At the ML-r2SCAN level, YHTe in P6̄m2 shows an electronic contribution to the dielectric constant of 9. According to ML-r2SCAN, Sr₄MgAu in F4̄3m has a ΔEf of -0.3 eV/atom. According to ML-r2SCAN, Y₂TeO₂ in Pnma (temperature: 300) has an average lattice thermal conductivity κL at 300 K without isotope scattering (Boltzmann transport equation, r2SCAN) of 4 W/(m·K). At the ML-r2SCAN level, Cu₃Re₄AuN₈ in P1 shows a predicted band gap of 0.0 eV.